Rough figures, taken from calculations and perturbed at random.

Based on approximate HSE06 hybrid DFT, the segregation energy (from the interior of Si) for Cl in an interfacial interstitial site of the GaP/Si(001) heterostructure (1.69×10¹⁴ per cm²) is estimated at -0.06 eV.
[approximate HSE06 + SOC] The electron barrier from the first layer into the second for Al0.625Ga0.375As0.875P0.125/AlxGa1−xAs (x = 0.6875), strained to Al0.6875Ga0.3125As (001) is 0.11 eV.
With the approximate r2SCAN meta-GGA functional, the lowest energy found relative to the nearest pair (charge +3, 3.68 Å apart) for a pair made of zirconium on the scandium site and an oxygen monovacancy in C-type Sc2O3 works out to about -0.56 eV.
Estimated binding energy (positive if they attract) (between neutral defects) for a pair made of gallium on the magnesium site and lithium on the magnesium site in B1 MgO (approximate HSE06 hybrid DFT): 6.24 eV.
Estimated migration barrier (in all three dimensions) for vacancy-mediated boron diffusion on the yttrium sublattice in bixbyite Y2O3 (Ia-3, no. 206, q = -3) (approximate r2SCAN meta-GGA): 2.3 eV.
For a pair made of carbon on the oxygen site and an oxygen monovacancy in baddeleyite (ZrO2), the metastable transition level above valence band (+5/+4) at the approximate r2SCAN meta-GGA level of theory is about 1.4 eV.
Estimated upper bound on the migration barrier (within the (2 0 1) plane) for K migration by the interstitial mechanism in Ga2O3 (C2/m, β-phase, charge +1) (approximate r2SCAN meta-GGA): about 2.1 eV.
Next is N on O's site next to Sc on Hf's site in HfZrO4 (Pc, an ordered alloy), where approximate HSE06 hybrid DFT puts the binding energy (positive if they attract) (N_O(+4) + Sc_Hf(-1) → N_O–Sc_Hf(+3)) at about 1.7 eV.
For Ca on Zr's site next to interstitial F in monoclinic ZrO2 (P21/c) (remark: Ca_Zr–F_i(-1) can rearrange into a lower defect; the host may rearrange around Ca_Zr–F_i(-1); Ca_Zr–F_i can rearrange into a lower defect; the host may rearrange around Ca_Zr(0); the host may rearrange around F_i(0); F_i can rearrange into a lower defect), we find the approximate HSE06 hybrid DFT binding energy (positive if they attract) (between neutral defects) to be 0.02 eV.
Approximate r²SCAN+rVV10 with HSE06 band edges puts the electron barrier from the lower sheet into the upper for 1L-WTeSe/1L-MoxW1−xTe2 (x = 0.5) at -0.32 eV.
For the electron barrier from the lower sheet into the upper of 1L-YOI/1L-SnS, approximate r²SCAN+rVV10 with HSE06 band edges yields 0.65 eV.
In the approximate HSE06 hybrid DFT description of interfacial B occupying Ga or In lattice sites in the In0.5Ga0.5P/GaAs(001) heterostructure (1.56×10¹⁴ per cm²), the segregation energy (from the interior of In0.5Ga0.5P) is about -0.15 eV.
Applied to migration of the antimony interstitial in zinc-blende BN (F-43m, no. 216, q = +3) (remark: r2SCAN's barrier changed by -0.38 eV from the smaller supercell to the larger, so it may not be converged in the cell's size), approximate r2SCAN meta-GGA gives the migration barrier (in all three dimensions) as 6.1 eV.
[approximate r2SCAN meta-GGA] The partition energy (inside Al0.25Ga0.75As less inside GaAs) for Ge in place of Al or Ga at the interface of Al0.25Ga0.75As on GaAs(001) (1.56×10¹⁴ per cm²) is -0.1 eV.
Using approximate r2SCAN meta-GGA, we find that the upper bound on the migration barrier (in all three dimensions) for La migration by the interstitial mechanism in YOF (R-3m, rhombohedral, charge +3) (remark: In r2SCAN the search met a form with two or more host atoms on other elements' sites, 3.7 eV under the path's top) is about 4.46 eV.
With approximate r2SCAN meta-GGA, the migration barrier (within the (0 0 1) plane) for migration of the molybdenum interstitial in hexagonal La2O3 (P-3m1, no. 164, q = +6) is about 1.95 eV.
